Machine-learning estimates for possibly hypothetical materials

With ML-HSE06 + SOC, we obtain for ZnO/Al0.5625Ga0.4375N on GaN(0001) (remark: this method failed a lab check) an E_c(Al₀.₅₆₂₅Ga₀.₄₃₇₅N) - E_c(ZnO) of 1.05 eV. With ML-HSE06 + SOC, we obtain for the GaAsSb (Sb fraction 0.75)/GaAsSb (Sb fraction 0.5) heterojunction on a (110) InP substrate (remark: this method failed a lab check) an E_c(GaAs₀.₅Sb₀.₅) - E_c(GaAs₀.₂₅Sb₀.₇₅) of -0.21 eV. Calculations on AlAs/In0.25Al0.125Ga0.625As on Si0.28125Ge0.59375Sn0.125(001) with ML-HSE06 + SOC (remark: this method failed a lab check) yield an E_c(In₀.₂₅Al₀.₁₂₅Ga₀.₆₂₅As) - E_c(AlAs) of -0.25 eV. Calculations on the Ge/SiSn (Sn fraction 0.0625) heterojunction on a (001) Si₀.₇₅Ge₀.₂₅ substrate with ML-HSE06 + SOC (remark: this method failed a lab check) yield an E_c(Si₀.₉₃₇₅Sn₀.₀₆₂₅) - E_c(Ge) of -0.44 eV. With ML-HSE06 + SOC, we obtain for In0.1875Al0.4375Ga0.375As/AlP on InP(001) (remark: this method failed a lab check) an E_c(AlP) - E_c(In₀.₁₈₇₅Al₀.₄₃₇₅Ga₀.₃₇₅As) of -0.28 eV. With ML-HSE06 + SOC, we obtain for ZnO/Al0.25Ga0.75N on Al0.1875Ga0.8125N(0001) (remark: this method failed a lab check) an E_c(Al₀.₂₅Ga₀.₇₅N) - E_c(ZnO) of 0.66 eV. With ML-HSE06 + SOC, we obtain for the In₀.₅Al₀.₁₂₅Ga₀.₃₇₅As/In₀.₉₃₇₅Ga₀.₀₆₂₅As₀.₂₅P₀.₇₅ heterojunction on a (110) GaP₀.₂₅Sb₀.₇₅ substrate (remark: this method failed a lab check) an E_c(In₀.₉₃₇₅Ga₀.₀₆₂₅As₀.₂₅P₀.₇₅) - E_c(In₀.₅Al₀.₁₂₅Ga₀.₃₇₅As) of 0.11 eV. Calculations on Al0.3125Ga0.6875As0.375Sb0.625/GaSb on InAs0.5Sb0.5(001) with ML-HSE06 + SOC (remark: this method failed a lab check) yield an E_c(GaSb) - E_c(Al₀.₃₁₂₅Ga₀.₆₈₇₅As₀.₃₇₅Sb₀.₆₂₅) of 0.08 eV. Calculations on In0.25Ga0.75As/Al0.0625Ga0.9375P0.625Sb0.375 on GaP(001) with ML-HSE06 + SOC (remark: this method failed a lab check) yield an E_c(Al₀.₀₆₂₅Ga₀.₉₃₇₅P₀.₆₂₅Sb₀.₃₇₅) - E_c(In₀.₂₅Ga₀.₇₅As) of 0.13 eV. Calculations on the In₀.₃₁₂₅Al₀.₃₁₂₅Ga₀.₃₇₅As₀.₅Sb₀.₅/SiGe (Ge fraction 0.90625) heterojunction on a (001) In₀.₈₇₅Al₀.₁₂₅As substrate with ML-HSE06 + SOC (remark: this method failed a lab check) yield an E_c(Si₀.₀₉₃₇₅Ge₀.₉₀₆₂₅) - E_c(In₀.₃₁₂₅Al₀.₃₁₂₅Ga₀.₃₇₅As₀.₅Sb₀.₅) of -0.49 eV. Calculations on the AlGaAs (Al fraction 0.125)/AlGaAs (Al fraction 0.3125) heterojunction on a (001) GaAs₀.₉₃₇₅Sb₀.₀₆₂₅ substrate with ML-HSE06 + SOC (remark: this method failed a lab check) yield an E_c(Al₀.₃₁₂₅Ga₀.₆₈₇₅As) - E_c(Al₀.₁₂₅Ga₀.₈₇₅As) of 0.16 eV. With ML-HSE06 + SOC, we obtain for InAs0.1875P0.8125/In0.75Ga0.25P0.375Sb0.625 on CdSe0.875Te0.125(001) (remark: this method failed a lab check) an E_c(In₀.₇₅Ga₀.₂₅P₀.₃₇₅Sb₀.₆₂₅) - E_c(InAs₀.₁₈₇₅P₀.₈₁₂₅) of 0.13 eV. With ML-HSE06 + SOC, we obtain for Si0.90625Ge0.0625Sn0.03125/Si0.0625Ge0.9375 on Si0.5Ge0.5(001) (remark: this method failed a lab check) an E_c(Si₀.₀₆₂₅Ge₀.₉₃₇₅) - E_c(Si₀.₉₀₆₂₅Ge₀.₀₆₂₅Sn₀.₀₃₁₂₅) of 0.54 eV. With ML-HSE06 + SOC, we obtain for In0.125Al0.5625Ga0.3125Sb/AlSb on InAs(110) (remark: this method failed a lab check) an E_c(AlSb) - E_c(In₀.₁₂₅Al₀.₅₆₂₅Ga₀.₃₁₂₅Sb) of 0.02 eV. Calculations on the Zn₀.₂₅Mg₀.₇₅S₀.₆₂₅Te₀.₃₇₅/ZnMgTe (Zn fraction 0.625) heterojunction on a (001) Zn₀.₆₂₅Cd₀.₃₇₅Se substrate with ML-HSE06 + SOC (remark: this method failed a lab check) yield an E_c(Zn₀.₆₂₅Mg₀.₃₇₅Te) - E_c(Zn₀.₂₅Mg₀.₇₅S₀.₆₂₅Te₀.₃₇₅) of 0.30 eV. With ML-HSE06 + SOC, we obtain for the ZnSeTe (Te fraction 0.125)/In₀.₂₅Al₀.₅₆₂₅Ga₀.₁₈₇₅As₀.₂₅Sb₀.₇₅ heterojunction on a (001) InP substrate (remark: this method failed a lab check) an E_c(In₀.₂₅Al₀.₅₆₂₅Ga₀.₁₈₇₅As₀.₂₅Sb₀.₇₅) - E_c(ZnSe₀.₈₇₅Te₀.₁₂₅) of 0.42 eV.